Surrogate-model predictions for materials that may not exist (not simulated directly):

Q: What does ML-r2SCAN give for the (100) surface of Ba12PtAu6 [Im-3]?
A: The surface energy is 0.39 J/m^2.

Q: What does ML-r2SCAN give for Ca3Ga2Ge2 [Immm]?
A: The ρ(300 K) is 55 μΩ·cm.

Q: What does ML-r2SCAN+rVV10 on a learned potential's paths give for Mo migration by the vacancy mechanism in MoSi31 [Cm] (charge: 1, path: the easiest)?
A: The migration barrier is 2.45 eV.

Q: What does ML-r2SCAN give for a (130)-oriented surface of Ti7BiAsO [C2221]?
A: The surface energy is 1.55 J/m^2.

Q: What does ML-HSE06 give for Ca3MgO4 [Pmmm]?
A: The optical permittivity ε_opt is 3.33.

Task: estimate the ML-r2SCAN+U result for Mg24Ge7VN32 [Pm-3m].
Answer: K_0 181 GPa

Q: What does ML-HSE06 give for Ba20Cu3Ag2As6N5 [C2/c]?
A: The predicted band gap is 0.22 eV.

Task: estimate the ML-r2SCAN result for Y3Al on amorphous Al2O3 with 2 O/nm² between them (remark: a learned potential made the glass; this method failed a lab check).
Answer: effective metal work function 3.34 eV

Q: What does ML-r2SCAN+rVV10 give for Si4H8BNaO4 [C2/c]?
A: The m_h* is 4.3 m_0.

Task: estimate the ML-r2SCAN+rVV10 result for P-3m1 Ag2BaS2(0001) on P21/m HfS3(001) (remark: this method failed a lab check).
Answer: ideal work of separation 0.43 J/m^2

Q: What does ML-r2SCAN give for RbNa2Be6(BO3)5 [C2]?
A: The electron effective mass is 0.60 m_0.

Task: estimate the ML-r2SCAN+rVV10 result for InP(110) on Pd3Sn(111) (remark: this method failed a lab check).
Answer: ideal work of separation 1.93 J/m^2

Task: estimate the ML-r2SCAN result for Os in W at 600 K.
Answer: grain-boundary segregation free energy ΔG_seg -1.23 eV

Q: What does ML-HSE06 with spin–orbit coupling give for the InAlN (In content 31.25%)–CdZnO (Cd content 12.5%) heterointerface on a (0001) GaN substrate (remark: this method failed a lab check)?
A: The conduction band lineup (Cd0.125Zn0.875O measured from In0.3125Al0.6875N) is -0.50 eV.

Q: What does ML-HSE06 give for BaCa2O3 [Pmna]?
A: The optical permittivity ε_opt is 3.56.

Task: estimate the ML-r2SCAN result for Y3AgSnS7 [P63].
Answer: m_h* 1.30 m_0

Q: What does ML-r2SCAN give for HfP2O7 [P21/c]?
A: The electron effective mass is 1.62 m_0.

Q: What does ML-r2SCAN and r2SCAN+rVV10 give for NaZnAlS3 [Pmn21]?
A: The optical permittivity ε_opt is 4.18.

Task: estimate the ML-r2SCAN+rVV10 result for ordered Sn0.5Ge0.5Se [C2/c].
Answer: m_h* 0.281 m_0

Q: What does ML-HSE06 give for a (10-2)-oriented surface of MnSb2S4 [C2/m] (from the bulk band edges)?
A: The VBM depth below vacuum is 5.29 eV.

Task: estimate the ML-r2SCAN result for the ZrPd3/AlN(10-10) metal-semiconductor junction.
Answer: specific interfacial energy 2.09 J/m^2

Task: estimate the ML-r2SCAN result for a (010)-oriented surface of BaPoO3 [Pnma] (from the bulk band edges).
Answer: VBM depth below vacuum 4.17 eV

Task: estimate the ML-r2SCAN+rVV10 result for a neutral Te monovacancy in Bi2MnTe4 [Pmma] (tellurium chemical potential at its upper limit).
Answer: E_form 1.66 eV

Q: What does ML-r2SCAN give for TiNiRhCu [Pmmm]?
A: The shear modulus is 98 GPa.